Estimates from a network trained on simulations for possibly hypothetical materials (not simulated directly)

[ML-rev-vdW-DF2] RbZr5Te8 [C2/m, #12]: heat of formation = -0.97 eV atom⁻¹